| Formula | Space group | System | Functional | Remark | Ionisation energy [eV] |
|---|---|---|---|---|---|
| monoclinic Ga$_2$Cd$_3$Te$_6$ (20$\bar{1}$) surface | C2, monoclinic | - | ML-r²SCAN+D4 | - | 5.38 |
| CaZn3F8 | Cm | (010) surface | ML-GGA-PBEsol | - | 7.82 |
| Nd2O3 | Ia-3 | (332) surface | ML-r2SCAN meta-GGA | 4f levels left out | 4.67 |
| monoclinic RbSiOF$_3$ (010) surface | P2$_1$/c, monoclinic | - | ML-r²SCAN+rVV10 | - | 7.19 |
| orthorhombic Au$_2$SiS$_3$ (010) surface | C222, orthorhombic | - | ML-r²SCAN+rVV10 | - | 5.91 |
| orthorhombic Bi$_2$MnSr$_2$ (130) surface | Cmc2$_1$, orthorhombic | - | ML-r²SCAN+rVV10 | - | 3.48 |
| hexagonal AuSc$_3$SiTe$_7$ (11$\bar{2}$1) surface | P6$_3$, hexagonal | - | ML-r2SCAN meta-GGA | - | 5.22 |
| cubic perovskite rubidium strontium fluoride (100) surface | - | - | ML-r²SCAN+rVV10 | - | 6.58 |
| orthorhombic ThK$_5$F$_9$ (110) surface | Cmc2$_1$, orthorhombic | - | ML-r²SCAN+rVV10 | - | 6.73 |
| orthorhombic dirubidium hexafluoromanganate (100) surface | Cmce, orthorhombic | - | ML-r2SCAN meta-GGA | - | 7.46 |
| B15AsSe16 | Cm | (110) surface | ML-r2SCAN meta-GGA | - | 5.24 |
| monoclinic CoK$_2$O$_3$ (20$\bar{1}$) surface | P2$_1$/m, monoclinic | - | ML-r²SCAN+U | - | 3.89 |
| cubic RbCsF$_3$ (111) surface | Fm$\bar{3}$m, cubic | - | ML-r²SCAN+rVV10 | - | 5.64 |
| monoclinic Co$_2$FeSr$_3$H$_{14}$ (001) surface | P2/m, monoclinic | - | ML-r2SCAN meta-GGA | - | 3.56 |
| rhombohedral Al$_7$TlZn$_8$As$_8$S$_8$ (11$\bar{2}$0) surface | R3m, rhombohedral | - | ML-r2SCAN meta-GGA | - | 5.58 |
| orthorhombic platinum monoxide (010) surface | Pmmn, orthorhombic | - | ML-r²SCAN+U | - | 5.83 |